Properties predicted by machine learning for known or invented materials (not calculations):

Q: What does ML-RPBE give for the (2 1 3) face of Ni1 Si1 Ta4 [I4/mmm, tetragonal]?
A: The workfunction is 4.08 eV.

Task: estimate the ML-r2SCAN meta-GGA result for the (1 1 2) face of Ni1 Pd3 [I4/mmm, tetragonal].
Answer: workfunction 4.91 eV

Task: estimate the ML-r2SCAN+rVV10 result for the (1 0 0) face of Bi1 Ru4 Sb1 Si1 Sn1 [P-1, triclinic].
Answer: workfunction 4.56 eV

Task: estimate the ML-r2SCAN meta-GGA result for the (21-31) face of Co1 Cu3 Sc2 [R-3m, rhombohedral].
Answer: workfunction 3.55 eV